Estimated by a model fitted to DFT

ML-predicted HSE06 predicts that Fe on Ga's site next to Si on N's site in wurtzite GaN (remark: shallow levels aren't counted) has a ε(+4/+3) above the valence band maximum of 0.34 eV. estimated HSE06 predicts that a nearest-neighbor pair of W replacing a Zr atom and C in place of one O atom in HfZrO4 [Pc] (an ordered alloy) has a binding energy with pair and constituents neutral of 3.59 eV. ML-estimated HSE06 predicts that O at an interstitial site directly beside the In_Hf substitutional defect in monoclinic HfO2 [P21/c] has a Fermi-level-dependent binding energy at the host's own trapped hole's level of 0.45 eV. ML-predicted r2SCAN predicts that Ga atom at an interstitial site [0] in C (diamond-cubic) has an activation energy for migration of 3.51 eV. ML-HSE06 predicts that substitutional Mg on the Si site with a single Li atom replacing Si as its nearest neighbour in α-quartz SiO2 has a binding energy (positive if they attract) (Fermi level at the valence band's top) of 2.67 eV. ML-HSE06 predicts that a vacancy left by a missing Mg atom paired with the P_O substitutional defect at nearest-neighbour distance in rock-salt MgO (remark: shallow levels aren't counted) has a transition level for 0/-1 relative to the VBM of 2.4 eV. ML-predicted r2SCAN predicts that interstitially diffusing P in the -1 charge state in GaSb (zinc-blende) has a rate-limiting migration barrier of 0.7 eV. ML-predicted HSE06 gives a C_O substitution next to a Li_i interstitial in bixbyite In2O3 (remark: shallow levels aren't counted) a E(+1/0) − E_VBM of 2.56 eV. estimated HSE06 gives F on As's site next to interstitial Mn in zinc-blende GaAs (remark: shallow levels aren't counted) a 0/-1 charge-state transition energy above the VBM of 1.16 eV. ML-predicted r2SCAN gives Mn hopping via vacancies in TaC [Fm-3m] (rock-salt, on C's site, paired with a vacancy of C) a migration energy of 4.07 eV. ML-estimated HSE06 gives a Ni_i interstitial beside carbon in place of one nitrogen atom in Si2N2O [Cmc21] a pair binding energy at total charge -1 of 0.45 eV. ML-predicted HSE06 gives the Ag_C-V_C complex in 4H-SiC a complex binding energy for total charge +1 of 3.48 eV. estimated r2SCAN predicts that Fe migration by the interstitial mechanism in InGaZnO4 [P2/m] (ordered crystalline, charge +4) has a migration barrier of 1.36 eV. surrogate HSE06 predicts that In occupying one Zn site with a single Zr atom replacing Zn as its nearest neighbour in zinc-blende ZnSe (remark: shallow levels aren't counted) has a E(+2/+1) − E_VBM of 1.52 eV. ML-estimated HSE06 gives a nitrogen vacancy next to an extra, interstitial lithium atom in BN [F-43m] a complex binding energy for total charge -1 of 4.22 eV. ML-HSE06 gives F on the As site paired with a As vacancy with charge +3 in In0.5Ga0.5As, with In and Ga in alternate (001) planes (the real alloy is mostly random) an energy barrier for diffusion (excluding formation) of 2.26 eV. ML-HSE06 predicts that a nearest-neighbor pair of strontium substituting for aluminum and carbon on the aluminum site in α-Al2O3 (remark: shallow levels aren't counted) has a transition level above valence band (-3/-4) of 6.71 eV. surrogate HSE06 predicts that Sn on the Ge site paired with an extra, interstitial Ni atom in SiGe, ordered as zinc blende (the real alloy is random) has a binding energy (positive if they attract) (Sn_Ge(0) + Ni_i(+1) → Sn_Ge–Ni_i(+1)) of 0.06 eV. ML-estimated HSE06 predicts that In on the Zr sublattice paired with C on the O sublattice at nearest-neighbour distance in monoclinic ZrO2 [P21/c] has a stabilization energy of the pair in C_O(+6) + In_Zr(-1) → C_O–In_Zr(+5) of 1.72 eV. ML-predicted HSE06 gives the nearest-neighbour pair of the C_O substitutional defect and a single Re atom replacing La in hexagonal La2O3 (remark: shallow levels aren't counted) a ε(+1/0) − E_V of 3.05 eV. ML-predicted HSE06 gives substitutional Ti on the Al sublattice beside substitutional La on the Al sublattice in wurtzite AlN (remark: shallow levels aren't counted) a 0/-1 ionization level above the VBM of 4.87 eV. ML-HSE06 predicts that Hf in place of one Ti atom next to interstitial C in anatase (TiO2) has a binding energy (positive if they attract) (between neutral defects) of 0.12 eV. ML-predicted HSE06 predicts that mobile interstitial Pd [0] in Ga2O3 [C2/m] (β-phase) has a rate-limiting migration barrier of 0.32 eV. ML-predicted HSE06 hybrid DFT gives Sn on Si's site next to interstitial vanadium (V, which isn't a vacancy) in diamond cubic Si [Fd-3m] a pairing energy (positive = bound) for (Sn_Si–vanadium_i)× formed from Sn_Si× + vanadium_i× of 0.12 eV.